{"compound": "Y3HfAs4", "space_group": "Cmmm", "method": "ML-DFT-r2SCAN", "resistivity ρ at 300 K [μΩ cm]": 20}
{"compound": "YRh3", "space_group": "#166", "method": "ML-DFT-r2SCAN", "resistivity ρ at 300 K [μΩ cm]": 75}
{"compound": "TiHf2C3", "space_group": "C2/m", "method": "ML-DFT-r2SCAN", "resistivity ρ at 300 K [μΩ cm]": 14}
{"compound": "YNbGe", "space_group": "#62", "method": "ML-DFT-PBEsol", "resistivity ρ at 300 K [μΩ cm]": 66}